These calculated values have been blurred a little, so none is exact

formula  symmetry  system  functional  result
polar orthorhombic HfO2  Pca21  nearest-neighbor pair of Y on the Hf site and Sr on the Hf site  approximate HSE06  equilibrium binding energy at mid-gap -0.25 eV
wurtzite GaN  -  interstitial F next to interstitial F  approximate HSE06  ε(-1/-2) measured down from the conduction band edge 0.73 eV